Machine-learning estimates for materials that may not exist

ML-r2SCAN+rVV10 with HSE06 band edges predicts that a Pt3Sn(111)/LaScO3(010) stack has an electron barrier of 3.68 eV.
ML-r2SCAN+rVV10 with HSE06 band edges predicts that a Pd(001)/ZrSiO4(101) stack has an electron barrier of 3.60 eV.
ML-r2SCAN+rVV10 with HSE06 band edges gives a Pt(111)/Al2SiO5(001) stack an electron barrier of 4.39 eV.
ML-r2SCAN+rVV10 with HSE06 band edges gives a RuAl(110)/CaTiO3(001) stack an electron barrier of 0.22 eV.
ML-r2SCAN+rVV10 with HSE06 band edges gives a Cr(110)/Ca-terminated CaSnO3(010) stack an electron barrier of 0.13 eV.
ML-r2SCAN+rVV10 with HSE06 band edges gives a Mo(110)/Hf-terminated SrHfO3(010) stack an electron barrier of 1.94 eV.
ML-r2SCAN+rVV10 with HSE06 band edges gives a Ti(0001)/Li-terminated LiAlO2(101) stack an electron barrier of 1.41 eV.
ML-r2SCAN+rVV10 with HSE06 band edges gives Pd(001) on ZnTiO3(10−14) (ilmenite structure) an electron barrier of 1.86 eV.
ML-r2SCAN+rVV10 with HSE06 band edges gives a CuAu(101)/La-terminated La2SiO5(010) stack an electron barrier of 2.86 eV.
ML-r2SCAN+rVV10 with HSE06 band edges predicts that Fe(110) on Sr2TiO4(001) (K2NiF4 structure) has an electron barrier of 0.04 eV.
ML-r2SCAN+rVV10 with HSE06 band edges gives a Cu3Au(111)/Ti-terminated PbTiO3(100) stack an electron barrier of 0.89 eV.
ML-r2SCAN+rVV10 with HSE06 band edges predicts that a Cd(0001)/Mg-terminated KMgF3(001) stack has an electron barrier of 4.33 eV.
ML-r2SCAN+rVV10 with HSE06 band edges gives a Pb(001)/Sr-terminated SrHfO3(010) stack an electron barrier of 2.82 eV.
ML-r2SCAN+rVV10 with HSE06 band edges gives In(101) on Si3N4(0001) (α-silicon nitride structure) an electron barrier of 3.89 eV.
ML-r2SCAN+rVV10 with HSE06 band edges predicts that Ta(110) on SrO-ended SrTiO3(001) (cubic perovskite structure) has an electron barrier of -0.10 eV.
ML-r2SCAN+rVV10 with HSE06 band edges predicts that a Na(110)/KTaO3(110) stack has an electron barrier of -0.72 eV.